Estimates for ideal, clean interfaces

{"compound": "P6/mmm FeSn(10-10) deposited on Fm-3m Au(111)", "method": "ML-predicted r2SCAN+rVV10", "work of separation per unit area [J/m^2]": 2.17}
{"compound": "Pm-3m SrZrO3(100) deposited on P6_3/mmc BN(0001)", "method": "ML-predicted r2SCAN+rVV10", "work of separation per unit area [J/m^2]": 0.47}
{"compound": "Fm-3m Pt(111) deposited on P6_3mc CdSe(0001)B", "method": "ML-predicted r2SCAN+rVV10", "remark": "this method failed a lab check: work of separation", "work of separation per unit area [J/m^2]": 2.06}
{"compound": "Pm-3m RuAl(100) deposited on Fm-3m Au(110)", "method": "ML-predicted r2SCAN+rVV10", "work of separation per unit area [J/m^2]": 3.42}
{"compound": "Pm-3m LaPd3(110) deposited on P6_3/mmc WSe2(0001)", "method": "ML-predicted r2SCAN+rVV10", "remark": "this method failed a lab check: work of separation", "work of separation per unit area [J/m^2]": 1.19}
{"compound": "P6_3/mmc MoTe2(0001) deposited on Fm-3m Cs2GeF6(111)", "method": "ML-predicted r2SCAN+rVV10", "work of separation per unit area [J/m^2]": 0.2}
{"compound": "P63/mmc ZrNi3(0001) on R-3m Ba3Nb2O8(0001)", "method": "ML-predicted r2SCAN+rVV10", "remark": "this method failed a lab check: work of separation", "work of separation per unit area [J/m^2]": 0.93}
{"compound": "Pmn2_1 Cu2HgSiS4(110) deposited on Cmcm InBr(010)", "method": "ML-predicted r2SCAN+rVV10", "work of separation per unit area [J/m^2]": 0.31}
{"compound": "Imm2 Cu2GeTe3(010) deposited on P4/nmm PrOI(001)", "method": "ML-predicted r2SCAN+rVV10", "remark": "this method failed a lab check: work of separation", "work of separation per unit area [J/m^2]": 0.2}
{"compound": "P-3m1 Cs2PtC2(10-10) deposited on F-43m AlAs(110)", "method": "ML-predicted r2SCAN+rVV10", "work of separation per unit area [J/m^2]": 0.35}
{"compound": "Im-3m Cs(100) deposited on I4/mmm Ba3In2O6(001)", "method": "ML-predicted r2SCAN+rVV10", "remark": "this method failed a lab check: work of separation", "work of separation per unit area [J/m^2]": 0.39}
{"compound": "Fm-3m HfB12(100) on Pnma Sb2S3(100)", "method": "ML-predicted r2SCAN+rVV10", "remark": "this method failed a lab check: work of separation", "work of separation per unit area [J/m^2]": 1.54}
{"compound": "P63/mmc Be(0001) on I4/m Nb5Te4(110)", "method": "ML-predicted r2SCAN+rVV10", "work of separation per unit area [J/m^2]": 1.05}
{"compound": "Pnnm CrB4(100) deposited on Amm2 BaTiO3(100)", "method": "ML-predicted r2SCAN+rVV10", "remark": "this method failed a lab check: work of separation", "work of separation per unit area [J/m^2]": 3.06}
{"compound": "P4/mmm CoPt(101) on P63/mmc Ho(10-10)", "method": "ML-predicted r2SCAN+rVV10", "work of separation per unit area [J/m^2]": 4.06}
{"compound": "P-6m2 LiPd(10-10) deposited on Pm-3m Sr3SnO(100)", "method": "ML-predicted r2SCAN+rVV10", "work of separation per unit area [J/m^2]": 2.07}